Output of a DFT surrogate for known or invented materials:

We ran ML-r2SCAN on Sr$_{3}$Ca$_{3}$Zr$_{2}$Ge$_{4}$O$_{18}$ in No. 164 (remark: without LO-TO splitting) and found that its highest Γ-point phonon frequency is 896 1/cm.

When HgZn2S3 in Amm2 is calculated with ML-HSE06+D3 (remark: without LO-TO splitting), the highest Γ-point phonon frequency is 341 1/cm.

We ran ML-r2SCAN+rVV10 on ZnCdSb$_{5}$AsS$_{3}$ in No. 12 (remark: without LO-TO splitting) and found that its highest Γ-point phonon frequency is 321 1/cm.

We ran ML-HSE06+D3 on P$_{2}$Te$_{2}$Se in No. 166 (remark: without LO-TO splitting) and found that its highest Γ-point phonon frequency is 314 1/cm.

We ran ML-r2SCAN+U on LaCoInO$_{5}$ in No. 47 (remark: without LO-TO splitting) and found that its highest Γ-point phonon frequency is 689 1/cm.

We ran ML-r2SCAN+U on Ba3CrTi2O9 in C2/m (remark: without LO-TO splitting) and found that its highest Γ-point phonon frequency is 747 1/cm.

We ran ML-r2SCAN on NaGaF$_{6}$ in No. 2 (remark: without LO-TO splitting) and found that its highest Γ-point phonon frequency is 653 1/cm.

We ran ML-r2SCAN+U on CaCu2V2O8 in P-1 (remark: without LO-TO splitting) and found that its highest Γ-point phonon frequency is 928 1/cm.

We ran ML-r2SCAN on ordered Mg$_{0.5}$Zn$_{0.5}$O in No. 4 (remark: without LO-TO splitting) and found that its highest Γ-point phonon frequency is 606 1/cm.

When SrMn$_{2}$P$_{2}$ in No. 161 is calculated with ML-r2SCAN+rVV10 (remark: without LO-TO splitting), the highest Γ-point phonon frequency is 320 1/cm.

We ran ML-r2SCAN on CoNb$_{4}$S$_{8}$ in No. 194 (remark: without LO-TO splitting) and found that its highest Γ-point phonon frequency is 410 1/cm.

When SrSi$_{2}$N$_{5}$Cl$_{3}$ in No. 11 is calculated with ML-r2SCAN (remark: without LO-TO splitting), the highest Γ-point phonon frequency is 2075 1/cm.

When Cd$_{4}$MnTe$_{5}$ in No. 82 is calculated with ML-r2SCANh (remark: without LO-TO splitting), the highest Γ-point phonon frequency is 174 1/cm.

We ran ML-r2SCAN+U on Sr$_{3}$NiCoO$_{6}$ in No. 167 (remark: without LO-TO splitting) and found that its highest Γ-point phonon frequency is 590 1/cm.

We ran ML-HSEsol on SrSb$_{2}$Nb$_{2}$O$_{9}$ in No. 36 (remark: without LO-TO splitting) and found that its highest Γ-point phonon frequency is 943 1/cm.

When Hf$_{8}$Fe$_{8}$Si$_{7}$Sn$_{7}$ in No. 1 is calculated with ML-r2SCAN (remark: without LO-TO splitting), the highest Γ-point phonon frequency is 380 1/cm.

When AcNdCdGeN4 in P-1 is calculated with ML-r2SCAN (remark: without LO-TO splitting), the highest Γ-point phonon frequency is 717 1/cm.

When hafnium oxyphosphate in No. 64 is calculated with ML-r2SCAN (remark: without LO-TO splitting), the highest Γ-point phonon frequency is 1216 1/cm.

We ran ML-r2SCAN on Ti$_{6}$NbIr$_{5}$ in No. 65 (remark: without LO-TO splitting) and found that its highest Γ-point phonon frequency is 323 1/cm.

When MgZnSn$_{2}$O$_{6}$ in No. 146 is calculated with ML-r2SCAN0 (remark: without LO-TO splitting), the highest Γ-point phonon frequency is 674 1/cm.

When Tl$_{3}$Ga$_{5}$Mo$_{2}$F$_{6}$ in No. 63 is calculated with ML-r2SCAN+U+rVV10 (remark: without LO-TO splitting), the highest Γ-point phonon frequency is 440 1/cm.

We ran ML-HSE06+D3 on BaCuCrSe3 in P21/m (remark: without LO-TO splitting) and found that its highest Γ-point phonon frequency is 265 1/cm.

When Ba5SeTe4 in C2/m is calculated with ML-r2SCAN+rVV10 (remark: without LO-TO splitting), the highest Γ-point phonon frequency is 130 1/cm.

When Gd2BeZnAg2Se6 in Cmcm is calculated with ML-r2SCAN+rVV10 (remark: without LO-TO splitting), the highest Γ-point phonon frequency is 465 1/cm.

We ran ML-r2SCAN on Ho$_{10}$CuAgO$_{16}$ in No. 216 (remark: without LO-TO splitting) and found that its highest Γ-point phonon frequency is 622 1/cm.

When Cs3BiSe3 in P213 is calculated with ML-r2SCAN+rVV10 (remark: without LO-TO splitting), the highest Γ-point phonon frequency is 193 1/cm.

When YAgTe$_{2}$ in No. 156 is calculated with ML-r2SCAN+rVV10 (remark: without LO-TO splitting), the highest Γ-point phonon frequency is 173 1/cm.

We ran ML-r2SCAN+rVV10 on Be$_{3}$Zn$_{3}$P$_{4}$ in No. 25 (remark: without LO-TO splitting) and found that its highest Γ-point phonon frequency is 550 1/cm.

We ran ML-r2SCAN+rVV10 on CaMnP₂Se₆ in P1̄ (remark: without LO-TO splitting) and found that its highest Γ-point phonon frequency is 491 1/cm.

We ran ML-r2SCAN on Ba2Al3InS6O2 in P21 (remark: without LO-TO splitting) and found that its highest Γ-point phonon frequency is 772 1/cm.

We ran ML-r2SCAN on NiGaLa2 in Pmn21 (remark: without LO-TO splitting) and found that its highest Γ-point phonon frequency is 172 1/cm.

When Cu2Be2GeO5 in P4/nmm is calculated with ML-r2SCAN (remark: without LO-TO splitting), the highest Γ-point phonon frequency is 954 1/cm.